# Output of a DFT surrogate for possibly hypothetical materials

Within ML-r2SCAN with HSE06 band edges, sulfur replacing phosphorus in BaSrAg2P2 (C2/c) (remark: further charges may be stable) is found to have a (+1/0) CTL above the VBM of 0.77 eV.